# Values estimated by a neural network for real and hypothetical materials

When trigonal germanium carbide (GeC) (P-3m1) is calculated with ML-DD-r2SCANH, the predicted bandgap is 1.98 eV.